crystal, space group, functional, result
tantalum rhodium phosphide (TaRhP), #62, ML-DFT (r2SCAN), ωp 2.77 eV
Bi2MgPdO6, P21/c, ML-hybrid DFT (HSE06), predicted band-gap energy 2.17 eV
cesium thallium gadolinium chloride (Cs2TlGdCl6), #225, ML-r2SCAN+rVV10, hole mass 0.85 m_0
scandium niobium carbide (Sc6Nb3C8), #162, ML-DFT (LDA), formation energy -0.64 eV/atom